formula & theory & remark & estimated optical band gap (Tauc) [eV] \\
\hline
amorphous Si58Zn21Al12W9 oxide & ML-r2SCAN with HSE06's shift & a learned potential made the glass; this method failed a lab check & 4.91 \\
(WO$_3$)$_{0.56}$(PbO)$_{0.31}$(SiO$_2$)$_{0.13}$ glass & ML-r2SCAN with HSE06's shift & a learned potential made the glass; this method failed a lab check & 4.09 \\
amorphous Zr57Ta35Al8 oxide & ML-r2SCAN with HSE06's shift & a learned potential made the glass; this method failed a lab check & 4.88 \\
(ZnO)$_{0.8}$(SnO$_2$)$_{0.1}$(HfO$_2$)$_{0.1}$ glass & ML-r2SCAN with HSE06's shift & a learned potential made the glass; this method failed a lab check & 2.53 \\
Si$_{0.83}$Ba$_{0.08}$B$_{0.05}$La$_{0.04}$O$_{1.364}$N$_{0.341}$ glass & ML-r2SCAN with HSE06's shift & a learned potential made the glass; this method failed a lab check & 5.59 \\
Sn$_{22}$S$_{78}$ glass & ML-r2SCAN with HSE06's shift & a learned potential made the glass; this method failed a lab check & 1.56 \\
amorphous Ga27Te73 & ML-r2SCAN with HSE06's shift & a learned potential made the glass; this method failed a lab check & 0.74 \\
(Ta$_2$O$_5$)$_{0.49}$(Al$_2$O$_3$)$_{0.48}$(Sc$_2$O$_3$)$_{0.03}$ glass & ML-r2SCAN with HSE06's shift & a learned potential made the glass; this method failed a lab check & 4.91 \\